{"compound": "amorphous GaAsSe (atomic ratio Ga:As:Se = 7:9:84)", "method": "ML-r2SCAN+D3", "remark": "a learned potential made the glass", "per-atom formation energy [eV atom⁻¹]": 0.0}
{"compound": "amorphous GeSbTeSe (atomic ratio Ge:Sb:Te:Se = 12:11:68:9)", "method": "ML-r2SCAN+D3", "remark": "a learned potential made the glass", "per-atom formation energy [eV atom⁻¹]": 0.0}
{"compound": "amorphous Ta34Si32Al18Ti16 oxide", "method": "ML-DFT-r2SCAN", "remark": "a learned potential made the glass", "per-atom formation energy [eV atom⁻¹]": -3.0}
{"compound": "amorphous GaSiTe (atomic ratio Ga:Si:Te = 9:6:85)", "method": "ML-r2SCAN+D3", "remark": "a learned potential made the glass", "per-atom formation energy [eV atom⁻¹]": 0.0}
{"compound": "amorphous Mg44Al43Si13 oxide", "method": "ML-DFT-r2SCAN", "remark": "a learned potential made the glass", "per-atom formation energy [eV atom⁻¹]": -3.0}
{"compound": "amorphous Si47Ta44Y9 oxynitride with 6% N", "method": "ML-DFT-r2SCAN", "remark": "a learned potential made the glass", "per-atom formation energy [eV atom⁻¹]": -2.9}
{"compound": "amorphous Sc34.4La5.6O60", "method": "ML-DFT-r2SCAN", "remark": "a learned potential made the glass", "per-atom formation energy [eV atom⁻¹]": -3.4}
{"compound": "amorphous Ga32Ti8.5O48.2N11.3", "method": "ML-DFT-r2SCAN", "remark": "a learned potential made the glass", "per-atom formation energy [eV atom⁻¹]": -2.1}
{"compound": "amorphous Al15.2Ta12.2Si6.4O66.2", "method": "ML-DFT-r2SCAN", "remark": "a learned potential made the glass", "per-atom formation energy [eV atom⁻¹]": -3.0}
{"compound": "amorphous Si69Y31 oxynitride with 40% N", "method": "ML-DFT-r2SCAN", "remark": "a learned potential made the glass", "per-atom formation energy [eV atom⁻¹]": -2.4}
{"compound": "amorphous As76Sc24 oxide", "method": "ML-DFT-r2SCAN", "remark": "a learned potential made the glass", "per-atom formation energy [eV atom⁻¹]": -2.2}
{"compound": "amorphous AsTe (atomic ratio As:Te = 17:83)", "method": "ML-r2SCAN+D3", "remark": "a learned potential made the glass", "per-atom formation energy [eV atom⁻¹]": 0.1}
{"compound": "amorphous Al19.4Si15.1Sr4.3O56.3N4.9", "method": "ML-DFT-r2SCAN", "remark": "a learned potential made the glass", "per-atom formation energy [eV atom⁻¹]": -2.9}
{"compound": "amorphous GaS (atomic ratio Ga:S = 45:55)", "method": "ML-r2SCAN+D3", "remark": "a learned potential made the glass", "per-atom formation energy [eV atom⁻¹]": -0.8}
{"compound": "amorphous AsSbTeS (atomic ratio As:Sb:Te:S = 31:12:27:30)", "method": "ML-r2SCAN+D3", "remark": "a learned potential made the glass", "per-atom formation energy [eV atom⁻¹]": 0.0}
{"compound": "amorphous As69Al31 oxynitride with 36% N", "method": "ML-DFT-r2SCAN", "remark": "a learned potential made the glass", "per-atom formation energy [eV atom⁻¹]": -1.6}